Estimates, from a fitted model

Each compound, then its ML-estimated energy gap [eV]
Ag3AsGe2Se2 = 0.9
Rb4LiAs2Br11 = 2.4
Cu0.3Sb1.7S3 = 1.2
Mg0.47Zn0.53O = 4.5
LiP0.7V0.3CuO4 = 2.8
Zn0.3Fe0.7Se = 1.0
Zn(YSe2)2 = 1.8
LuAl(FeO3)2 [P63cm, #185] = 1.9